Surrogate-model predictions

At the ML-r2SCAN+rVV10 level, hexagonal TaSi<sub>2</sub>(10-10) on top of monoclinic NbAs<sub>2</sub>(001) shows a work of separation of 3.72 J/m².
At the ML-r2SCAN+rVV10 level, orthorhombic antiperovskite Sr<sub>3</sub>SiO(010) on top of monoclinic InNbO<sub>4</sub>(010) shows a work of separation of 1.51 J/m².
According to ML-r2SCAN+rVV10, cubic ZnGa<sub>2</sub>O<sub>4</sub>(100) on top of orthorhombic PtGeSe(010) has a work of separation of 1.32 J/m².
At the ML-r2SCAN+rVV10 level, bcc Na(110) on top of orthorhombic Ba<sub>3</sub>P<sub>4</sub>(010) (remark: this method failed a lab check: work of separation) shows a work of separation of 0.46 J/m².